Q: What does ML-r2SCAN give for ZrSnAgZn (I-4m2)?
A: The resistivity times mean free path along best axis is 14.3 ×10⁻¹⁶ Ω m².

Q: What does ML-r2SCAN give for Co3Ge (Pmmn)?
A: The interband ε2 (3 eV) is 11.5.

Q: What does ML-HSE06 give for rubidium(I) oxide (Rb2O) (R-3m)?
A: The electronic polarisability is 7.7 Å³ per formula unit.

Q: What does ML-DD-r²SCANH give for NaSmTe2 (R-3m) (remark: 4f levels left out)?
A: The excess of the least direct gap over the band gap by DD-r2SCANH is 1.072 eV.